Surrogate-model predictions for possibly hypothetical materials (not simulated directly):

We ran ML-DFT (r2SCAN) on Zn₂SbTeMoIr in P2₁, No. 4 and found that its σ_abs/V for a small spherical nanoparticle in water at λ = 700–1350 nm is 2.9 μm²/μm³.
We ran ML-DFT (r2SCAN) on Y₄Zn₃Au in P4/mmm, No. 123 and found that its σ_abs/V for a small spherical nanoparticle in water at λ = 700–1350 nm is 7.2 μm²/μm³.